# Properties predicted by machine learning for known or invented materials

Calculations on K₂Sr₂Se₃ (C2/c, #15) with ML-HSE06 yield an estimated band gap Eg of 3.12 eV.

Calculations on Cs2NaPt3RhTe6 (P1) with ML-HSE06 yield an estimated band gap Eg of 1.25 eV.

Calculations on La5Mn5Ni3As10Rh2 (P3m1) with ML-HSE06 yield an estimated band gap Eg of 0.00 eV.

Calculations on LaAsO₄ (P2₁/c, #14) with ML-HSE06 yield an estimated band gap Eg of 6.35 eV.

Calculations on K2CaGeTe2Se2 (Fmm2) with ML-HSE06+D3 yield an estimated band gap Eg of 1.59 eV.

With ML-GW (G₀W₀@r2SCAN), we obtain for GePSe (Pnna) an estimated band gap Eg of 2.69 eV.

With ML-HSE06, we obtain for Pb₃O₂(OH)Br (Pmc2₁, #26) an estimated band gap Eg of 3.17 eV.

With ML-G0W0 with spin-orbit coupling, we obtain for RbP₃O₈ (Pc, #7) an estimated band gap Eg of 9.14 eV.